## Fe2La2O3Pb3 (space group P4/mmm), (100) face
ML-r2SCAN+rVV10 results
surface energy: 0.85 J/m2

## BaGa2As2 (space group P2/m), As on Ba's site, in the growth that favours it most
ML-r2SCAN with HSE06 band edges results
remark: further charges may be stable
formation energy with Fermi level in mid gap: 1.53 eV

## F5LaRb2 (space group Cmcm), (110) face
ML-DFT (r2SCAN) results
ionization potential: 7.00 eV

## RbNa2Cu3As2 (space group R-3m), Gd on Na's site
ML-r2SCAN with HSE06 band edges results
remark: further charges may be stable; 4f levels left out
transition level above valence band (0/-1): 1.43 eV

## Cu3NaRe6S8Te3 (space group R-3c), F dopant on a S site
ML-hybrid DFT (HSE06) results
remark: further charges may be stable
transition level above valence band (+1/0): 1.13 eV

## As2Co10GaTl (space group P4/mbm)
ML-DFT (PBEsol) results
estimated band gap: 0.00 eV

## O10OsPd2Th2 (space group R-3m)
ML-hybrid DFT (HSE06) results
estimated band gap: 1.35 eV

## As3Cu2Gd2O (space group P2221)
ML-DFT (r2SCAN) results
estimated band gap: 0.00 eV

## Ag2Na3PtSb3 (space group P-62m), (10-10) face
ML-DFT (r2SCAN) results
surface energy: 0.46 J/m2

## Al3AsP2 (space group Cc), (010) face
ML-r2SCAN+rVV10 results
surface energy: 1.07 J/m2

## KPuF5 (space group P-1)
ML-DFT (r2SCAN) results
hole mass: 24.0 m_e

## Li2O11Ta4 (space group C2/c)
ML-DFT (r2SCAN) results
shear modulus: 64 GPa

## Be5GaMn3 (space group P-62m)
ML-DFT (PBEsol) results
formation energy: -0.06 eV/atom

## NiAl(110)–N-terminated MoN(11−20) interface
ML-r2SCAN+rVV10 results
remark: this method failed a lab check
work of separation: 1.78 J/m²

## amorphous GeTeSeS (atomic ratio Ge:Te:Se:S = 29:20:37:14)
ML-r2SCAN+rVV10 results
remark: a learned potential made the glass
formation energy: -0.14 eV/atom

## Rb2ZnO2 (space group I4/mmm), at 300 K
ML-DFT (r2SCAN) results
isotopically pure lattice thermal conductivity: 1.89 W/(m K)

## AuGa5Mo2Os2 (space group C2/m), (001) face
an ML model of the study of adsorption in HSE06+D4 (starting from r2SCAN's structures) results
adsorption energy of O by HSE06+D4: 0.53 eV

## La6Pd15Sn20Y4Zn5 (space group P-4m2)
ML-DFT (r2SCAN) results
plasma frequency: 3.50 eV

## Mg0.6Pr0.4O1.03N0.11 on top of 4H-SiC
ML-r2SCAN with hybrid band edges results
remark: a learned potential made the glass; this method failed a lab check; 4f levels left out
electron barrier: -0.17 eV

## As8Ti7Zr (space group Fm-3m), Ti–Zr antisite pair, charge: 0
ML-DFT (r2SCAN) results
energy to exchange two nearby atoms: 0.04 eV

## AlO6Sb3 (space group Cmc21), (010) face
ML-BEEF-vdW, on RPBE's structures results
adsorption energy of O by BEEF-vdW: 2.10 eV

## BiCsS3Sn (space group P21/m)
ML-DFT (r2SCAN) results
electron effective mass: 0.43 m_e

## Fm-3m NaCl(100) on Pnma TcP3(100)
ML-r2SCAN+rVV10 with HSE06 band edges results
valence offset (film less substrate): -2.64 eV

## BaCuFS (space group P4/nmm), vacant Cu site
ML-DD-RSH-CAM results
remark: further charges may be stable
transition level above valence band (0/-1): 0.21 eV